Machine-learning estimates, not calculations

With estimated r²SCAN+rVV10, we obtain for a Fe₂B(101)/ErAs(100) stack a work of separation of 2.19 J/m².
With estimated r²SCAN+rVV10, we obtain for a ScGe₂(010)/Li₃N(101̄0) stack (remark: this method failed a lab check: work of separation) a work of separation of 1.77 J/m².
Calculations on an InSb(110)/CuRhO₂(101̄4) stack with estimated r²SCAN+rVV10 yield a work of separation of 1.6 J/m².
With estimated r²SCAN+rVV10, we obtain for a NbAs(001)/Nb₅Si₃(100) stack a work of separation of 4.21 J/m².
Calculations on Im-3m K(110) on Pnma Ru2Si(010) with estimated r²SCAN+rVV10 yield a work of separation of 1.23 J/m².
With estimated r²SCAN+rVV10, we obtain for a TbHg(111)/TbZn(100) stack a work of separation of 2.16 J/m².
With estimated r²SCAN+rVV10, we obtain for a TaC(100)/SiB₃(100) stack (remark: this method failed a lab check: work of separation) a work of separation of 2.97 J/m².
Calculations on a ZrB₂(0001)/Pd₇Se₂(100) stack with estimated r²SCAN+rVV10 yield a work of separation of 4.27 J/m².